crystal, space group, theory, remark, result
BaBeI4, I41/a, ML-r2SCAN, -, modulus of elasticity in shear 8.4 GPa
a-Ca16Te12S72 (at.%), -, ML-r2SCAN, a learned potential made the glass, low-frequency dielectric constant 10.8
V(110) deposited on α-cristobalite-type SiO2(111), -, ML-r2SCAN+rVV10 with HSE06 band edges, -, n-SBH 3.70 eV
LiHgI3 (lithium mercury iodide), I212121, ML-r2SCAN+rVV10, -, estimated bandgap energy 2.16 eV